Predictions of a model fitted to DFT (not calculations).

formula, symmetry, system, method, remark, result
Sr2CuScO4, P4/mmm, (103) surface, ML-r2SCAN+rVV10, -, surface energy 1.23 J/m²
hexagonal BaNb2O6W, P-62m, (10-10)-oriented surface, an ML model of the study of adsorption in HSE06 (starting from r2SCAN's structures), -, adsorption energy of O by HSE06 -1.50 eV
Nb3Pt(110)/Ge(111) Schottky contact, -, -, ML-r2SCAN+rVV10 with HSE06 band edges, this method failed a lab check, electron barrier 0.53 eV
GdSi2–AlGaN2(000-1) interface, -, -, ML-r2SCAN with HSE06 band edges, this method failed a lab check; 4f levels left out, electron barrier 1.84 eV
monoclinic Au6Ba7Hf6Ni3Sr5, C2/m, -, ML-r2SCAN meta-GGA, -, plasma frequency 1.68 eV
Ba0.5Pb0.5SnO3/K0.5Ag0.5TaO3 on CaHf0.25Ti0.75O3(001), -, -, an ML model of a dielectric-dependent hybrid + spin-orbit coupling, this method failed a lab check, hole barrier from the first layer into the second 0.00 eV
orthorhombic CoHgS2, Pca21, -, ML-r2SCAN+U, -, estimated band gap 1.10 eV
AcLaSe5O13, P-1, -, ML-r2SCAN+rVV10, -, hole mass 5.0 m_e
monoclinic zinc diazide, P21/c, Li_{Zn} defect, "an ML model of the study of a defect (r2SCAN+rVV10, against HSE06's band edges)", further charges may be stable, "defect's formation energy in mid-gap, under the growth that favours it 0.04 eV"
amorphous Ge32As34Te23S11, -, -, ML-r2SCAN meta-GGA, a learned potential made the glass, static dielectric constant 19.8
rhombohedral BiCeRb2ScSe6, R-3m, -, ML-r2SCAN+rVV10, -, hole mass 1.21 m_e
RaZnSe2O7, Ama2, "neutral Ra vacancy, Ra-rich", ML-r2SCAN meta-GGA, -, formation energy 11.23 eV